Estimates only: a machine-learned model predicted what each named method would give, and no value below is a calculation or measurement. Some random noise has been added.

The estimated HSE06 prediction for the association energy (neutral pair from neutral constituents, > 0 is attractive) of interstitial vanadium next to interstitial Zr in BN (F-43m) is 3.2 eV.
Estimated binding energy (positive if they attract) (between neutral defects) for Bi on O's site next to Hf on Zr's site in ZrSiO4 (I41/amd) (estimated HSE06): about -0.4 eV.
For a Bi-on-O substitution neighboring a Se-on-O substitution (Bi_O–Se_O) in rutile (titanium(IV) oxide), estimated HSE06 gives the binding energy of the complex (neutral pair from neutral constituents, energy cost of separating the pair) as 2.1 eV.
Result for a Sn atom occupying a Ge lattice site neighboring a P atom occupying an O lattice site in rutile germania (P42/mnm), estimated HSE06 level, binding energy for neutral defects (energy cost of separating the pair): about -0.30 eV.
As for the Zr_Hf-V_Si complex in hafnon (HfSiO4), the binding energy Eb (energy released on pairing) for neutral pair from neutral constituents with estimated HSE06 comes out at about -1.2 eV.
According to estimated HSE06, the pair binding energy for neutral pair from neutral constituents (positive means attraction) for an O monovacancy neighboring the O self-interstitial in cuprous oxide (Cu₂O) (Pn3̄m, cubic) equals 2.7 eV.
We consider the Sb–Cr complex (Sb(O)–Cr(i)) in cuprite cuprous oxide, for which the estimated HSE06 E_bind for neutral defects (energy cost of separating the pair) is 2.1 eV.
The estimated HSE06 functional places the binding energy (neutral defects, isolated defects minus complex) for the V(Hf)-Ag(i) associate in o-HfO2 (Pca21, No. 29) at 8.90 eV.
If estimated HSE06 is used for the P$_{N}$-Cr$_{i}$ associate in h-boron nitride (P6$_{3}$/mmc), the resulting binding energy E$_{b}$ (positive if bound) for neutral defects is about 0.4 eV.
With exchange and correlation described by estimated HSE06, the E_bind (neutral defects, > 0 is attractive) for S_Te-W_i in ZnTe (zinc telluride) is about 0.1 eV.
The estimated HSE06 number for the binding energy (positive if they attract) (between neutral defects) of interstitial Co next to interstitial Mn in theta-Al2O3 (C2/m) is 2.08 eV.
The estimated HSE06 prediction for the pair binding energy (neutral defects, positive means attraction) of the Si-C pair (Si<sub>P</sub>–C<sub>i</sub>) in InP (indium(III) phosphide) is about 1.6 eV.
The table lists the estimated HSE06 E_bind (positive if bound) for neutral defects for a defect pair of a Si-site vacancy and substitutional Br on the O site in zircon (ZrSiO₄) as 9.4 eV.
Turning to the S–Ti complex (S<sub>i</sub>–Ti<sub>i</sub>) in CaF<sub>2</sub> (calcium difluoride) (No. 225), the estimated HSE06 pair binding energy for neutral defects (energy cost of separating the pair) amounts to 6.6 eV.
In this work, the complex binding energy for neutral pair from neutral constituents (energy released on pairing) for Nb at the Al position complexed with the N vacancy (Nb$_{\mathrm{Al}}$–V$_{\mathrm{N}}$) in AlN at the estimated HSE06 level is 0.9 eV.
